Machine-learning estimates for known or invented materials.

With ML-r2SCAN, we obtain for the (131) facet of Fe4Pd (No. 69) a workfunction of 4.64 eV.

With an ML model of a dielectric-dependent hybrid + SOC, we obtain for the interface of PbZrO3 with LaYS3 (substrate: SrZrO3(001)) (remark: this method failed a lab check) a CBO (LaYS3 − PbZrO3) of 0.81 eV.

Calculations on the (01-18) facet of YRh4Ga2Al (No. 166) with ML-r2SCAN yield a workfunction of 4.18 eV.

With ML-r2SCAN, we obtain for a film of crystalline Ba3NbC4 on Al2O3 (remark: a learned potential made the glass) a rigid work of separation of 2.22 J/m2.